Surrogate-model predictions

compound; method; remark; work of separation [J/m²]
Pm-3m YAg(111)/Pm-3m Ba3SnO(111) stack; ML-estimated r²SCAN+rVV10; -; 1.58
Pm-3m YPd3(100)/Fm-3m Ir2P(110) stack; ML-estimated r²SCAN+rVV10; -; 3.53
P42/nmc ZrO2(001)/P42/ncm AuBr(001) stack; ML-estimated r²SCAN+rVV10; -; 0.23
Fm-3m Th(100)/Fm-3m YSe(100) stack; ML-estimated r²SCAN+rVV10; -; 1.29
Pm-3m ThRh3(100) on Pm-3m ScRh3(100); ML-estimated r²SCAN+rVV10; -; 5.52
R-3m Bi2Te3(0001)/Fm-3m RbI(100) stack; ML-estimated r²SCAN+rVV10; -; 0.21
P-3m1 SiTe2(10-10)/Fm-3m Pd(111) stack; ML-estimated r²SCAN+rVV10; -; 2.47
R32 Ni3Se2(01-12)/P42/mnm MgF2(110) stack; ML-estimated r²SCAN+rVV10; this method failed a lab check: work of separation; 0.25
Ru(0001)/SnO(001) (litharge structure) stack; ML-estimated r²SCAN+rVV10; this method failed a lab check: a work of adhesion's change between two substrates; 1.85
P63/mmc NiSb(10-10)/C2/c BeP2(110) stack; ML-estimated r²SCAN+rVV10; this method failed a lab check: work of separation; 0.72
P-3m1 PtS2(0001)/Pna21 ZnGeN2(100) stack; ML-estimated r²SCAN+rVV10; -; 0.69
P4/mmm TiAl(110)/Fd-3m C(111) stack; ML-estimated r²SCAN+rVV10; this method failed a lab check: work of separation; 5.53
F-43m GaP(110)/P63/mmc LiO(11-20) stack; ML-estimated r²SCAN+rVV10; -; 0.76
Ca(001)/TiC(110) (rock salt structure) stack; ML-estimated r²SCAN+rVV10; this method has passed no lab check, and failed one on pairs that react; 2.75
Pnma ZrPtGe(001)/P-3m1 CaCd2As2(10-11) stack; ML-estimated r²SCAN+rVV10; this method failed a lab check: work of separation; 1.45
P63/m Ti3Se4(10-10) on Pm-3m BaSnO3(110); ML-estimated r²SCAN+rVV10; this method failed a lab check: work of separation; 1.98